Rough figures, taken from calculations and perturbed at random

AlN, (Ga<sub>Al</sub>–N<sub>i</sub>) defect complex by approximate HSE06 hybrid DFT → binding energy of the complex (neutral defects, isolated defects minus complex) -0.25 eV
2H-MoS<sub>2</sub> (P6<sub>3</sub>/mmc), v<sub>Mo</sub> by approximate HSE06 hybrid DFT (remark: v_Mo(-3) may not be converged) → E(-2/-3) - E<sub>VBM</sub> 1.6 eV
4H-SiC (P6<sub>3</sub>mc), As atom occupying a Si lattice site adjacent to a vanadium atom occupying a Si lattice site by approximate HSE06 hybrid DFT → binding energy of the complex (Fermi level at the valence band maximum, isolated defects minus complex) -0.87 eV
BN (P63/mmc), C migration by the interstitial mechanism, hexagonal, charge 0, unpaired electrons: 2 by approximate r2SCAN meta-GGA → E<sub>mig</sub> within the (0 0 1) plane 0.6 eV
alpha-quartz GeO<sub>2</sub>, (Al<sub>Ge</sub>–v<sub>O</sub>) defect complex by approximate HSE06 hybrid DFT → binding energy of the complex ((Al<sub>Ge</sub>-v<sub>O</sub>)<sup>×</sup> formed from Al<sub>Ge</sub>′ + v<sub>O</sub><sup>•</sup>, isolated defects minus complex) 1.55 eV
CuAu-I ordered In<sub>0.5</sub>Ga<sub>0.5</sub>As, (S<sub>As</sub>–Si<sub>Ga</sub>) defect complex, modeled as an ordered alloy by approximate HSE06 hybrid DFT → binding energy of the complex (neutral defects, isolated defects minus complex) -0.73 eV
HfO2 (Pca21), N on O's site next to Ti on Hf's site by approximate HSE06 hybrid DFT → binding energy of the complex (neutral defects, isolated defects minus complex) 0.33 eV
wurtzite GaN (P63mc), C on Ga's site next to interstitial H by approximate HSE06 hybrid DFT → binding energy of the complex ((C<sub>Ga</sub>-H<sub>i</sub>)<sup>••</sup> formed from C<sub>Ga</sub><sup>•</sup> + H<sub>i</sub><sup>•</sup>, isolated defects minus complex) 1.47 eV
β-Ga2O3 (C2/m), Be on Ga's site next to N on O's site by approximate HSE06 hybrid DFT (remark: Be_Ga–N_O(+6) has rearranged away from the named sites; the host may rearrange around Be_Ga–N_O(+6); Be_Ga–N_O(+6) may not be converged) → binding energy of the complex ((Be<sub>Ga</sub>-N<sub>O</sub>)<sup>••••••</sup> formed from Be<sub>Ga</sub><sup>•</sup> + N<sub>O</sub><sup>••••</sup> + h⁺, isolated defects minus complex) 2.28 eV
rhombohedral LaAlO<sub>3</sub>, (Ca<sub>La</sub>–Sr<sub>La</sub>) defect complex by approximate HSE06 hybrid DFT → binding energy of the complex (neutral defects, isolated defects minus complex) 0.65 eV
zircon-type HfSiO<sub>4</sub>, (Ti<sub>Hf</sub>–v<sub>Si</sub>) defect complex by approximate HSE06 hybrid DFT (remark: Ti_Hf–v_Si(-4) may not be converged; Ti_Hf–v_Si can rearrange into a lower defect; v_Si(-4) may not be converged; v_Si can rearrange into a lower defect) → binding energy of the complex ((Ti<sub>Hf</sub>-v<sub>Si</sub>)′′′′ formed from Ti<sub>Hf</sub><sup>×</sup> + v<sub>Si</sub>′′′′, isolated defects minus complex) 1.19 eV
C (Fd-3m), (Al<sub>C</sub>–C<sub>i</sub>) defect complex by approximate HSE06 hybrid DFT (remark: Al_C–C_i(+3) has rearranged away from the named sites; Al_C–C_i(+3) may not be converged) → binding energy of the complex (Fermi level at the valence band maximum, isolated defects minus complex) 4.98 eV
CaF<sub>2</sub> (Fm-3m), (Na<sub>Ca</sub>–H<sub>i</sub>) defect complex by approximate HSE06 hybrid DFT → E(+1/0) - E<sub>VBM</sub> 0.45 eV
GaP, (S<sub>P</sub>–v<sub>Ga</sub>) defect complex by approximate HSE06 hybrid DFT (remark: v_Ga can rearrange into a lower defect) → binding energy of the complex ((S<sub>P</sub>-v<sub>Ga</sub>)<sup>×</sup> formed from S<sub>P</sub><sup>•</sup> + v<sub>Ga</sub>′, isolated defects minus complex) 0.9 eV
La2O3 (P-3m1), Si migration by the vacancy mechanism, hexagonal, on La's site, paired with a vacancy of La, charge -2 by approximate r2SCAN meta-GGA (remark: The lowest form's or the saddle's largest moves, in the smaller cell and then in HSE06, add up to over 0.8 Å, so HSE06's value is less sure) → E<sub>mig</sub> within the (0 0 1) plane 2.14 eV
MgO, migration of the In interstitial, triply positive by approximate r2SCAN meta-GGA (remark: In r2SCAN a form with the displaced host atom further from the guest, or the host further rearranged, lies up to 0.9 eV below the lowest compact form) → 3D migration energy barrier E<sub>m</sub> 1.57 eV
SrTiO3 (I4/mcm), Mg migration by the interstitial mechanism, tetragonal, charge +2 by approximate HSE06 hybrid DFT → 3D migration energy barrier E<sub>m</sub> 0.46 eV
zinc-blende Si<sub>0.5</sub>Ge<sub>0.5</sub>, (Ga<sub>Si</sub>–Ga<sub>Si</sub>) defect complex, modeled as an ordered alloy by approximate HSE06 hybrid DFT → binding energy of the complex ((Ga<sub>Si</sub>-Ga<sub>Si</sub>)′′ formed from Ga<sub>Si</sub>′ + Ga<sub>Si</sub>′, isolated defects minus complex) 0.12 eV
α-Al2O3 (R-3c), Hf on Al's site by approximate HSE06 hybrid DFT (remark: some electrons of Hf_Al(-2) may be the host's own) → E(-1/-2) - E<sub>VBM</sub> 8 eV
cubic BAs (F-43m), C on As's site next to a vacancy of B by approximate HSE06 hybrid DFT → binding energy of the complex (neutral defects, isolated defects minus complex) 1.01 eV
Si, migration of the Ti interstitial, singly positive, unpaired electrons: 3 by approximate r2SCAN meta-GGA → 3D migration energy barrier E<sub>m</sub> 1.67 eV
cuprite Cu<sub>2</sub>O, (Mg<sub>Cu</sub>–H<sub>i</sub>) defect complex by approximate HSE06 hybrid DFT (remark: the host may rearrange around Mg_Cu–H_i(0); the host may rearrange around H_i(-1)) → binding energy of the complex ((Mg<sub>Cu</sub>-H<sub>i</sub>)<sup>×</sup> formed from Mg<sub>Cu</sub><sup>•</sup> + H<sub>i</sub>′, isolated defects minus complex) 1.71 eV
zinc-blende GaAs (F-43m), N on As's site next to Zn on Ga's site by approximate HSE06 hybrid DFT → binding energy of the complex (Fermi level at the valence band maximum, isolated defects minus complex) 0.02 eV
anatase (TiO<sub>2</sub>), (Mg<sub>Ti</sub>–H<sub>i</sub>) defect complex by approximate HSE06 hybrid DFT → binding energy of the complex (neutral defects, isolated defects minus complex) 2.9 eV